Neural-network predictions for materials that may not exist

Calculations on Pb3Cr4As in Pm, no. 6 with ML-DFT-r2SCAN yield a bulk modulus of 52 GPa. With ML-r2SCAN+rVV10 with HSE06 band edges, we obtain for a BaH2 (001) [Pnma]/LaYO3 (001) [Pnma] junction a valence offset (film less substrate) of 0.72 eV. Calculations on the interface between TiPt8 and GaAs (001) with ML-r2SCAN with HSE06 band edges (remark: this method failed a lab check) yield an electron barrier of 0.67 eV. With ML-r2SCAN+D3, we obtain for amorphous Ge13Te87 (remark: a learned potential made the glass) an estimated gap without tail states of 0.90 eV.